Estimates, from a fitted model

# ML-estimated thermal conductivity [W/(m K)]; ML-estimated compression modulus [gigapascals]; ML-estimated Debye temperature [K]; ML-estimated melting point [kelvins]; ML-estimated mean atomic volume [Å³ per atom]
strontium magnesium bismuth oxide (Sr$_{0.06}$MgBi$_{0.94}$O): 7.9 57 220 1238 19.26
LuBi0.02Ge1.98: 15.9 85 280 1403 19.64
S$_{2}$Sn$_{2}$Zn$_{3}$: 13.2 54 240 856 22.0
indium thallium oxide (InTlO$_{2}$): 2.93 86 245 1328 15.90
BrN: 2.03 7.5 117 237 28.0
CoKO$_{8}$W$_{2}$: 2.51 49.6 284 1356 15.00
O7Ti2Al2: 4.48 155 680 1810 11.16
Si$_{0.97}$Sn$_{0.03}$: 39.6 92 581 1477 20.5
Pm-3m Pr3Mn0.1Sn0.9N0.9O0.05: 7.6 77 242 1713 25.0
K2TlBiF6: 0.66 28.5 191 831 20.0
MgSb$_{2}$Si: 10.3 51 245 955 29.2
Pr-Bi-Fe compound Pr$_{3}$Bi$_{7}$Fe$_{3}$: 4.80 65 174 1243 25.5
tetragonal GeSb$_{2}$Zn (I$\bar{4}$2d): 7.1 57 259 763 28.1
holmium zinc telluride (Ho$_{6}$ZnTe$_{2}$): 3.00 58 214 1734 27.3
CrFO: 8.3 126 559 1841 10.75
As$_{2}$Hf$_{6}$Ru: 10.9 146 279 2407 19.16
Ag$_{2}$GeSe$_{4}$Sr: 0.51 40.6 176 1119 25.3
NaGaS2: 3.50 36.0 265 1167 22.3
monoclinic KOSe$_{3}$ (P2$_{1}$/c): 0.82 14.5 165 590 26.3
Si$_{0.92}$P$_{0.08}$: 21.0 89 578 1463 19.83
ZrSi0.54Ti0.46O4: 4.18 199 582 1996 10.86
Ba$_{4}$Ge$_{0.1}$Si$_{0.9}$P$_{4}$: 1.07 40.6 238 1603 30.7
samarium beryllium arsenide (SmBe$_{2}$As$_{2}$): 9.6 80 370 1912 17.50
AgClSc$_{2}$Se$_{3}$: 1.20 58 217 1382 23.4
MgGeP2: 21.5 71 400 1318 21.9
barium mercury telluride (BaHgTe$_{2}$): 0.486 30.2 145 1106 35.7
NaO$_{13}$TiW$_{2}$Y$_{3}$: 1.96 133 431 1763 12.26
strontium tungsten oxide (Sr$_{3}$W$_{2}$O$_{9}$): 1.83 96 351 1749 13.16
CGe: 536 198 741 2030 11.92
CuC$_{0.2}$Ti$_{0.8}$O$_{3}$: 2.36 108 459 1456 11.05
Li-Mg-Cd-Bi compound LiMg$_{0.6}$Cd$_{0.4}$Bi: 2.64 36.8 218 854 25.3